# Predictions of a model fitted to DFT for real and hypothetical materials

- C (space group P6_3/mmc), dilute-limit Co incorporation: ML-r2SCAN+rVV10 enthalpy of dissolution of the solute from its elemental form 5.32 eV
- In (space group I4/mmm), dilute Bi solute: ML-r²SCAN enthalpy of dissolution of the solute from its elemental form 0.36 eV
- Sn (space group I4_1/amd), dilute-limit Ag incorporation: ML-r²SCAN enthalpy of dissolution of the solute from its elemental form 0.42 eV
- W, dilute-limit Pd incorporation: ML-r²SCAN enthalpy of dissolution of the solute from its elemental form 1.48 eV
- Ta (space group Im-3m), dilute Fe solute: ML-r²SCAN enthalpy of dissolution of the solute from its elemental form 0.37 eV
- Al, dilute-limit Si incorporation: ML-r²SCAN enthalpy of dissolution of the solute from its elemental form 0.66 eV
- Zr (space group P6/mmm), dilute-limit Al incorporation: ML-r²SCAN enthalpy of dissolution of the solute from its elemental form -0.75 eV